# Learned estimates of DFT results for known or invented materials (not calculations)

When Pd3Au2Ga in Cmmm is calculated with ML-r2SCAN meta-GGA, the minimum unscreened plasma energy over polarizations is 4.8 eV. We ran ML-r2SCAN meta-GGA on intermetallic HfNiRuPt in #47 and found that its lowest plasmon energy is 13 eV. We ran ML-r2SCAN meta-GGA on HoCu4Pd in F-43m and found that its ratio of bulk modulus to shear modulus is 2.8. When CoRu5S4 in I222 is calculated with ML-r2SCAN meta-GGA, the Fermi-level spin polarization magnitude is 0 %.